Approximate values: calculated results with some random noise added.

The n-SBH obtained with approximate r²SCAN with HSE06 band edges for Si(111) with a PtSi overlayer, with interfacial Li (remark: this method failed its lab check) is about 0.69 eV.
As for ML GaTe/NiAl(110) (remark: this method failed a lab check: a barrier's change between two contacts, against spectra), the n-SBH with approximate r²SCAN+rVV10 with HSE06 band edges comes out at 0.34 eV.
Here the n-SBH for orthorhombic GeSe(100) with a tetragonal TiSb2(112) overlayer (remark: this method failed a lab check: a barrier's change between two metals on one substrate) is given by approximate r²SCAN+rVV10 with HSE06 band edges as about 0.76 eV.
The n-SBH obtained with approximate r²SCAN with HSE06 band edges for CdS(000-1) with a TiCu2Al overlayer (remark: this method failed its lab check) is 0.65 eV.
For the Ca0.6Y0.4O1.2/GaN insulator-semiconductor interface (remark: a learned potential made the glass; this method failed a lab check: barrier for electrons), approximate r²SCAN with hybrid band edges gives the electron barrier height as 0.32 eV.
For the Ru(0001)–B2O3(01−11) (trigonal boria type) interface, approximate r²SCAN+rVV10 with HSE06 band edges gives the n-SBH as 3.5 eV.
With the approximate r²SCAN with HSE06 band edges functional, the n-SBH for SiGe(110) with an YAg overlayer (remark: this method failed its lab check) works out to 0.4 eV.
What does approximate r²SCAN with hybrid band edges give for the electron barrier height of the Zr0.8Ca0.2O1.8/4H-SiC insulator-semiconductor interface (remark: a learned potential made the glass; this method failed a lab check: barrier for electrons)? about 0.6 eV.
Note on AlAs(110) with an In overlayer (remark: this method failed a lab check: a barrier's change between two contacts on one III–V crystal; this method failed a lab check: a barrier's change between two nitrides or other such compounds on Si or Ge): n-SBH with approximate r²SCAN with HSE06 band edges is about 1.16 eV.
Checked the approximate r²SCAN+rVV10 with HSE06 band edges n-SBH for Pm-3m VRh3(111) on I-42d CuPN2(100) (remark: this method failed a lab check: a barrier's change between two metals on one substrate) and got about 2.22 eV.
The predicted n-SBH for ZnO(10-10) with a Lu5Si3 overlayer (remark: this method failed its lab check), using approximate r²SCAN with HSE06 band edges, is about -0.27 eV.
